Surrogate-model predictions

compound & functional & remark & interfacial work of separation [J/m^2] \\
\hline
Cd (0001)–MgF$_{2}$ (100) interface & ML-predicted r2SCAN+rVV10 & this method failed a lab check: a work of adhesion's change between two substrates & 0.28 \\
Pt$_{3}$Si (11-1) on a Cr$_{2}$AlC (0001) substrate & ML-predicted r2SCAN+rVV10 & - & 4.97 \\
Fm-3m NaCl(100) on Fm-3m NaF(100) & ML-predicted r2SCAN+rVV10 & - & 0.24 \\
RhSi (100) on a TaSb$_{2}$ (10-1) substrate & ML-predicted r2SCAN+rVV10 & - & 1.34 \\
Mo (110)–YOF (0001) interface & ML-predicted r2SCAN+rVV10 & this method failed a lab check: a work of adhesion's change between two substrates & 0.6 \\
V$_{8}$N (100) on a Pt (110) substrate & ML-predicted r2SCAN+rVV10 & - & 5.87 \\
I4/mmm ZrAl3(001) on P6/mmm YCo5(11-21) & ML-predicted r2SCAN+rVV10 & - & 4.08 \\
Ni$_{3}$B (010) on a NiB (111) substrate & ML-predicted r2SCAN+rVV10 & - & 4.77 \\